Estimated by a model fitted to DFT

Formula, Symmetry, System, Method, Remark, Result
silicon, -, silver–gold defect pair (Ag_Si–Au_Si), ML-predicted HSE06, shallow levels aren't counted, (0/1+) thermodynamic transition level above the valence band edge 0.09 eV
rhombohedral lanthanum aluminum oxide, -, lutetium–strontium defect pair (Lu_La–Sr_La), ML-estimated HSE06, -, pairing energy for Lu_La^0 + Sr_La^0 -> (Lu_La-Sr_La)^0 (isolated defects minus complex) 0.12 eV
HZO, Pc, "vacancy–zirconium defect pair (Vac_O–Zr_i), compositionally ordered alloy", ML-HSE06, -, pairing energy for neutral defects (isolated defects minus complex) 1.6 eV
m-hafnium dioxide, -, tellurium–zirconium defect pair (Te_O–Zr_Hf), ML-estimated HSE06, shallow levels aren't counted, (1−/0) thermodynamic transition level below the conduction band edge 0.39 eV
2H-MoS2, P63/mmc, F on S's site next to Si on Mo's site, ML-HSE06, -, pairing energy for F_S^0 + Si_Mo^1- -> (F_S-Si_Mo)^1- (isolated defects minus complex) 1.41 eV
rutile TiO2, P42/mnm, W on Ti's site next to a vacancy of O, estimated HSE06, -, pairing energy for W_Ti^1+ + Vac_O^2+ -> (W_Ti-Vac_O)^3+ (isolated defects minus complex) 0.09 eV
zinc-blende GaAs, F-43m, Ca on Ga's site next to W on Ga's site, ML-estimated HSE06, -, pairing energy for Ca_Ga^1- + W_Ga^1+ -> (Ca_Ga-W_Ga)^0 (isolated defects minus complex) 0.39 eV
wurtzite ZnO, P63mc, P on O's site next to interstitial Ni, ML-estimated HSE06, shallow levels aren't counted, (1+/2+) thermodynamic transition level above the valence band edge 0.47 eV
IGZO, P2/m, "calcium–titanium defect pair (Ca_Ga–Ti_In), compositionally ordered alloy", surrogate HSE06, shallow levels aren't counted, (0/1+) thermodynamic transition level above the valence band edge 0.29 eV
TaN, P-6m2, "vanadium migration by the vacancy mechanism, WC-type, on N's site, paired with a vacancy of N", ML-predicted r²SCAN, -, migration barrier 4.73 eV
4H-silicon carbide, -, silver–boron defect pair (Ag_C–B_C), ML-predicted HSE06, -, pairing energy for neutral defects (isolated defects minus complex) 1.63 eV
WS2, P63/mmc, "P migration by the interstitial mechanism, bulk 2H, charge +3", ML-r²SCAN, -, migration barrier 1.37 eV
c-indium sesquioxide, -, nitrogen–tantalum defect pair (N_O–Ta_In), estimated HSE06, shallow levels aren't counted, (5+/6+) thermodynamic transition level above the valence band edge 0.51 eV
zinc-blende InP, F-43m, Ga on In's site next to interstitial H, ML-HSE06, -, pairing energy for neutral defects (isolated defects minus complex) 0.24 eV
Au, Fm-3m, "Ga migration by the vacancy mechanism, fcc, on Au's site, paired with a vacancy of Au", surrogate r²SCAN, -, migration barrier 0.42 eV
fluorite calcium fluoride, -, oxygen–tantalum defect pair (O_F–Ta_Ca), ML-predicted HSE06, -, pairing energy for neutral defects (isolated defects minus complex) 4.9 eV